Estimated by a model fitted to DFT

orthorhombic YF3, Hf hopping between interstitial positions, +4 charge state by surrogate r²SCAN -> migration barrier 2.41 eV
CaF2 in Fm-3m, As migration by the vacancy mechanism, fluorite-type, on Ca's site, paired with a vacancy of Ca, charge -1 by estimated r²SCAN -> migration barrier 1.98 eV
monoclinic ZrO2, vanadium hopping between interstitial positions, +2 charge state by ML-predicted r²SCAN -> migration barrier 2.66 eV
zircon-type HfSiO4, Zn hopping between interstitial positions, +1 charge state by ML-estimated r²SCAN -> migration barrier 0.17 eV
Al2O3 in R-3c, Se migration by the vacancy mechanism, corundum, on O's site, paired with a vacancy of O, charge 0 by ML-estimated r²SCAN -> migration barrier 4.97 eV
Ru in P63/mmc, S migration by the vacancy mechanism, hcp, on Ru's site, paired with a vacancy of Ru by ML-r²SCAN -> migration barrier 1.8 eV
rutile TiO2, migration of the F_{O}–V_{O} pair, +1 charge state by ML-r²SCAN -> migration barrier 1.8 eV
wurtzite AlN, Mn hopping between interstitial positions, neutral by surrogate r²SCAN -> migration barrier 1.09 eV
WS2 in P63/mmc, Li migration by the interstitial mechanism, bulk 2H, charge +1 by ML-estimated r²SCAN -> migration barrier 0.6 eV
hexagonal BN, Cr hopping between interstitial positions, +1 charge state by ML-HSE06 -> migration barrier 0.3 eV
zircon-type ZrSiO4, Ga hopping between interstitial positions, +3 charge state by surrogate r²SCAN -> migration barrier 0.31 eV
monoclinic HfO2, migration of the C_{O}–V_{O} pair, +2 charge state by ML-HSE06 -> migration barrier 2.4 eV
diamond-cubic Ge, Hf hopping between interstitial positions, neutral by ML-r²SCAN -> migration barrier 1.77 eV
4H-SiC, migration of the Ca_{Si}–V_{Si} pair, +2 charge state by ML-estimated HSE06 -> migration barrier 5.32 eV
zinc-blende ZnTe, Re hopping between interstitial positions, +2 charge state by estimated r²SCAN -> migration barrier 1.15 eV
α-quartz SiO2, I hopping between interstitial positions, -1 charge state by surrogate HSE06 -> migration barrier 0.35 eV
zinc-blende GaSb, migration of the Zr_{Ga}–V_{Ga} pair, +4 charge state by ML-estimated r²SCAN -> migration barrier 1.93 eV
rhombohedral LaAlO3, Ta hopping between interstitial positions, +3 charge state by ML-predicted HSE06 -> migration barrier 2.06 eV
InGaZnO4 in P2/m, Re migration by the interstitial mechanism, ordered crystalline, charge +3 by estimated r²SCAN -> migration barrier 1.35 eV
zinc-blende CdTe, Be hopping between interstitial positions, +2 charge state by surrogate r²SCAN -> migration barrier 0.67 eV
zinc-blende GaAs, Ta hopping between interstitial positions, neutral by ML-predicted r²SCAN -> migration barrier 1.72 eV
diamond-cubic Si, migration of the As_{Si}–V_{Si} pair, +1 charge state by ML-r²SCAN -> migration barrier 1.08 eV
GaN in P63mc, Se migration by the vacancy mechanism, wurtzite, on N's site, paired with a vacancy of N, charge +2 by estimated HSE06 -> migration barrier 4.3 eV
zinc-blende ZnSe, Al hopping between interstitial positions, -1 charge state by ML-estimated HSE06 -> migration barrier 0.94 eV